Machine-learning estimates, not calculations

According to ML-predicted r2SCAN+rVV10, K(110) on YB-ended YB2(11−21) (aluminium diboride structure) (remark: this method has passed no lab check, and failed one on pairs that react) has an interface separation energy of 0.87 J/m².

At the ML-predicted r2SCAN+rVV10 level, I-42d ZnSnP2(110) on Pnma SrHfO3(001) shows a work of separation per unit area of 1.28 J/m².

At the ML-predicted r2SCAN+rVV10 level, a Co₂FeAl (110)/LaRh (010) junction shows a work of separation per unit area of 2.59 J/m².

According to ML-predicted r2SCAN+rVV10, P4/mbm Hf3Si2(100) on R-3m AgScO2(01-12) (remark: this method failed a lab check: work of separation) has a work of separation per unit area of 2.39 J/m².

According to ML-predicted r2SCAN+rVV10, a SrMg (100)/ZnF₂ (100) junction (remark: this method failed a lab check: work of separation) has a work of separation per unit area of 2.26 J/m².

According to ML-predicted r2SCAN+rVV10, P6/mmm BaAg5(0001) on P213 PdGa(100) has a work of separation per unit area of 1.97 J/m².

According to ML-predicted r2SCAN+rVV10, P63/mmc Ta4AlC3(0001) on P63/mmc Tl(0001) has a work of separation per unit area of 2.22 J/m².

According to ML-predicted r2SCAN+rVV10, P6/mmm TaB2(10-11) on Ia-3 Ho2O3(110) (remark: this method failed a lab check: work of separation) has a work of separation per unit area of 1.46 J/m².